Approximate values: calculated results with some random noise added.

System: an interfacial Si impurity occupying the Al, Ga or In site in the In₀.₅Al₀.₅P-on-In₀.₅Ga₀.₅P(001) heterostructure (areal density 1.55 × 10¹⁴ cm⁻²); functional: approximate r²SCAN; energy difference ΔE when replacing In in the fourth In₀.₅Ga₀.₅P atomic layer, measured from the main interface site: about 0.0 eV.
With the approximate HSE06 functional, the ΔE (substituting for Si in bulk Si₀.₅Ge₀.₅, relative to the main interface site) for substitutional B on Ge or Si sites at the Si₀.₅Ge₀.₅/Si(001) interface (areal density 1.69 × 10¹⁴ cm⁻²) (remark: the alloy is an ordered stand-in) works out to about 0.0 eV.
Checked the approximate HSE06 E_rel (substitutional, Si atomic layer 3, main interface site = 0) for a substitutional Se impurity (Ge or Si site) at the Ge-on-Si(001) interface (areal density 1.69 × 10¹⁴ cm⁻²) and got about 0.0 eV.
Method: approximate HSE06; property: energy of an interstitial in bulk Si₀.₇₅Ge₀.₂₅ relative to the main interface site; structure: an interstitial H atom at the Si₀.₇₅Ge₀.₂₅-on-Si(110) interface (areal density 1.19 × 10¹⁴ cm⁻²) (remark: the alloy is an ordered stand-in); value: about 0.00 eV.
Note that the approximate r²SCAN energy at the Ga site in the second atomic layer of GaAs relative to the main interface site for substitutional Mn on the Al or Ga site at the Al₀.₅Ga₀.₅As/GaAs(001) heterointerface (areal density 1.56 × 10¹⁴ cm⁻²) is 0.04 eV.
Turning to the In₀.₂₅Ga₀.₇₅As/GaAs(001) heterojunction with an interfacial Bi_As defect (areal density 1.56 × 10¹⁴ cm⁻²), the approximate HSE06 energy difference ΔE when replacing As in the fourth GaAs atomic layer, measured from the main interface site amounts to about 0.02 eV.
The short answer is that the approximate r²SCAN E_rel (substitutional, Si atomic layer 3, main interface site = 0) for a substitutional B impurity (Ge or Si site) at the Ge-on-Si(001) interface (areal density 1.69 × 10¹⁴ cm⁻²) is 0.17 eV.
Result for the Al₀.₂₅Ga₀.₇₅N/GaN(0001) heterojunction with an interfacial Se_N defect (areal density 2.85 × 10¹⁴ cm⁻²), approximate r²SCAN level, ΔE (substituting for N in bulk GaN, relative to the main interface site): about 0.08 eV.
Within the approximate HSE06 approximation, the ΔE (substituting for Ga in bulk GaN, relative to the main interface site) for substitutional B on the Al or Ga site at the Al₀.₂₅Ga₀.₇₅N/GaN(0001) heterointerface (areal density 2.85 × 10¹⁴ cm⁻²) takes the value about 0.08 eV.
Within the approximate r²SCAN approximation, the interstitial site energy at the interface, referenced to the main interface site for Cl as an interstitial at the interface of AlAs on GaAs(001) (1.56×10¹⁴ per cm²) takes the value -0.02 eV.
Estimated ΔE (substituting for Ge in bulk Si₀.₅Ge₀.₅, relative to the main interface site) for substitutional S on Ge or Si sites at the Si₀.₅Ge₀.₅/Ge(001) interface (areal density 1.55 × 10¹⁴ cm⁻²) (remark: the alloy is an ordered stand-in) (approximate HSE06): -0.02 eV.
When substitutional B on the Ga or In site at the In₀.₂₅Ga₀.₇₅As/GaAs(001) heterointerface (areal density 1.56 × 10¹⁴ cm⁻²) is treated with approximate r²SCAN, the ΔE (substituting for Ga in bulk GaAs, relative to the main interface site) is 0.11 eV.
The energy of an interstitial in bulk Si₀.₅Ge₀.₅ relative to the main interface site obtained with approximate HSE06 for an interstitial O atom at the Si₀.₅Ge₀.₅-on-Si(111) interface (areal density 1.95 × 10¹⁴ cm⁻²) (remark: the alloy is an ordered stand-in) is -0.05 eV.
The table lists the approximate r²SCAN relative energy E_rel at the aluminum site in the 1st atomic plane of Al₀.₅Ga₀.₅As (main interface site taken as zero) for substitutional Sc on the Al or Ga site at the Al₀.₅Ga₀.₅As/GaAs(001) heterointerface (areal density 1.56 × 10¹⁴ cm⁻²) as about 0.1 eV.
This section concerns Na as an interstitial at the interface of GaAs on Ge(001) (1.55×10¹⁴ per cm²), whose energy of an interstitial in bulk Ge relative to the main interface site in approximate HSE06 is about 0.08 eV.
Density functional theory with approximate r²SCAN puts the ΔE (substituting for Ge in bulk Si₀.₅Ge₀.₅, relative to the main interface site) for substitutional Sb on Ge or Si sites at the Si₀.₅Ge₀.₅/Si(110) interface (areal density 1.19 × 10¹⁴ cm⁻²) (remark: the alloy is an ordered stand-in) at about 0.02 eV.
The value we adopt for the approximate r²SCAN energy change on moving the dopant from the main interface site to the Si site in the sixth atomic layer on the Si₀.₂₅Ge₀.₇₅ side of substitutional C on Ge or Si sites at the Ge/Si₀.₂₅Ge₀.₇₅(001) interface (areal density 1.59 × 10¹⁴ cm⁻²) (remark: the alloy is an ordered stand-in) is 0.00 eV.
